According to ML-r2SCAN+rVV10, Rh(001) on CaMoO4(001) (scheelite structure) (remark: this method failed a lab check) has a reversible work per unit area to separate the interface into two free surfaces of 1.2 J/m2.
At the ML-r2SCAN+rVV10 level, the Co(0001)/Ti-terminated aluminium diboride-structured TiB2(0001) interface (remark: this method failed a lab check) shows a reversible work per unit area to separate the interface into two free surfaces of 5.2 J/m2.
According to ML-r2SCAN+rVV10, Ni(001) on RuO2(101) (rutile structure) (remark: this method failed a lab check) has a reversible work per unit area to separate the interface into two free surfaces of 3.1 J/m2.
At the ML-r2SCAN+rVV10 level, the Fe(110)/HfO2(100) (polar orthorhombic hafnia type) interface (remark: this method failed a lab check) shows a reversible work per unit area to separate the interface into two free surfaces of 1.9 J/m2.
At the ML-r2SCAN+rVV10 level, the Pb(001)/fluorite-structured CeO2(110) interface (remark: this method failed a lab check) shows a reversible work per unit area to separate the interface into two free surfaces of 0.8 J/m2.
According to ML-r2SCAN+rVV10, the NiAl(110)/CuAl2-structured Ni2B(101) interface (remark: this method failed a lab check) has a reversible work per unit area to separate the interface into two free surfaces of 3.9 J/m2.
According to ML-r2SCAN+rVV10, the Cd(0001)/CuAl2-structured Ta2Si(112) interface (remark: this method failed a lab check) has a reversible work per unit area to separate the interface into two free surfaces of 2.1 J/m2.
According to ML-r2SCAN+rVV10, the Be(0001)/Ga2O3(100) (β-gallia type) interface (remark: this method failed a lab check) has a reversible work per unit area to separate the interface into two free surfaces of 0.8 J/m2.
According to ML-r2SCAN+rVV10, the Sb(0001)/fluorite-structured BaF2(111) interface (remark: this method failed a lab check) has a reversible work per unit area to separate the interface into two free surfaces of 0.2 J/m2.
At the ML-r2SCAN+rVV10 level, the Au(001)/fluorite-structured ThO2(111) interface (remark: this method failed a lab check) shows a reversible work per unit area to separate the interface into two free surfaces of 0.8 J/m2.
At the ML-r2SCAN+rVV10 level, the Cu(001)/fluorite-structured PbF2(111) interface (remark: this method failed a lab check) shows a reversible work per unit area to separate the interface into two free surfaces of 0.7 J/m2.
At the ML-r2SCAN+rVV10 level, the Zn(0001)/MnP-structured NiGe(210) interface (remark: this method failed a lab check) shows a reversible work per unit area to separate the interface into two free surfaces of 1.7 J/m2.